Estimated by a model fitted to DFT

At the surrogate r2SCAN+rVV10 level, rhombohedral NaBiO$_3$(0001)/tetragonal MnF$_2$(101) shows a W$_{sep}$ of 0.44 J m-2.